## cubic Na2Se (111) covered by hexagonal Hf (10-11)
ML-r²SCAN+rVV10 with HSE06 band edges results
remark: this method failed a lab check
electron barrier: 0.1 eV

## Cu3Zn2Ga (Pmma)
ML-r2SCAN meta-GGA results
energy of formation: -0.1 eV per atom

## Y3BeAlS7 (P63), Al-site Si, in the growth that favours it most
ML-r²SCAN with HSE06 band edges results
remark: further charges may be stable
formation energy with Fermi level in mid gap: 0.2 eV

## a-GeAsSe (atomic ratio Ge:As:Se = 11:16:73)
an ML model of a learned potential results
density: 4.1 g/cm³

## IrSn2 (Cmce)
ML-r2SCAN meta-GGA results
plasma frequency: 4.1 eV

## CoPS (Pbca), S vacancy, in the growth that favours it most
ML-r²SCAN+rVV10 with HSE06 band edges results
remark: further charges may be stable
formation energy with Fermi level in mid gap: 2.7 eV

## monolayer Bi2Se3 on NiSi2(110)
ML-r²SCAN+rVV10 with HSE06 band edges results
remark: this method failed a lab check
electron barrier: -0.7 eV

## NaPaSe2S (Pna21)
ML-r2SCAN meta-GGA results
mean electron mass: 15 electron masses